Bi dissolved in Ru at 600 K | ML-DFT-r2SCAN | grain boundary segregation free energy: -1.05 eV